Surrogate-model predictions for real and hypothetical materials (not calculations).

| crystal | symmetry | method | remark | result |
|---|---|---|---|---|
| Pd(001) on LiF(001) (rock salt structure) | - | ML-r²SCAN+rVV10 | this method failed a lab check | interface separation energy 0.5 J/m2 |
| Ga3O3N | Ima2 | ML-HSE06 | - | high-frequency dielectric constant 4.0 |
| Bi(0001)/Nb2C(01−12) | - | ML-r²SCAN+rVV10 | this method failed a lab check | interface separation energy 2.1 J/m2 |
| CdEu | Ccce | ML-PBEsol | - | intrinsic resistivity at 300 K 25 μΩ·cm |